Estimated by a model fitted to DFT

| crystal | functional | remark | result |
|---|---|---|---|
| CsCl-type PrHg(111) on cubic YH<sub>2</sub>(111) | ML-predicted r²SCAN+rVV10 | - | work of separation (WoS) 1.2 J m⁻² |
| orthorhombic Y<sub>3</sub>Ge<sub>5</sub>(010) on hexagonal AlN(11-20) | ML-predicted r²SCAN+rVV10 | this method failed a lab check: work of separation | work of separation (WoS) 1.44 J m⁻² |
| hexagonal TaB<sub>2</sub>(10-11) on monoclinic ScTaO<sub>4</sub>(110) | ML-predicted r²SCAN+rVV10 | this method failed a lab check: work of separation | work of separation (WoS) 0.97 J m⁻² |
| hexagonal CaAgAs(0001) on rhombohedral RbHoS<sub>2</sub>(0001) | ML-predicted r²SCAN+rVV10 | - | work of separation (WoS) 0.9 J m⁻² |
| palmierite-type Sr<sub>3</sub>V<sub>2</sub>O<sub>8</sub>(01-12) on monoclinic ZrSe<sub>3</sub>(001) | ML-predicted r²SCAN+rVV10 | - | work of separation (WoS) 0.32 J m⁻² |
| cubic LaPt<sub>2</sub>(100) on orthorhombic CoAsS(010) | ML-predicted r²SCAN+rVV10 | this method failed a lab check: work of separation | work of separation (WoS) 2.17 J m⁻² |
| tetragonal CoPt(100) on rhombohedral HgIn(01-12) | ML-predicted r²SCAN+rVV10 | - | work of separation (WoS) 2.78 J m⁻² |
| γ-AgI(110) on cubic ZnSe<sub>2</sub>(100) | ML-predicted r²SCAN+rVV10 | - | work of separation (WoS) 0.37 J m⁻² |
| cubic Fe(110) on tetragonal BaNb<sub>7</sub>O<sub>9</sub>(001) | ML-predicted r²SCAN+rVV10 | - | work of separation (WoS) 1.93 J m⁻² |
| P63/mmc MnSb(10-11) on F-43m BeTe(110) | ML-predicted r²SCAN+rVV10 | this method failed a lab check: work of separation | work of separation (WoS) 0.75 J m⁻² |
| La<sub>2</sub>O<sub>3</sub>(0001) (A-type sesquioxide structure)/Zn(0001) interface | ML-predicted r²SCAN+rVV10 | this method failed a lab check: a work of adhesion's change between two substrates | interfacial cleavage energy 0.62 J m⁻² |
| HfO<sub>2</sub>(001) (tetragonal zirconia structure)/Ce(001) interface | ML-predicted r²SCAN+rVV10 | this method failed a lab check: a work of adhesion's change between two substrates | interfacial cleavage energy 1.99 J m⁻² |